compound	symmetry	method	result
B6FeHoRh9Y7(112) surface	No. 123	ML-r2SCAN	work function 3.3 eV
Ca2MgNSb	No. 123	ML-r2SCAN	shear modulus 59 GPa